Predictions of a model fitted to DFT for possibly hypothetical materials

ML-r2SCAN gives a neutral oxygen vacancy in Y3In3Al2O12 (Ia-3d) (O-rich chemical potentials) a formation energy of 4.8 eV.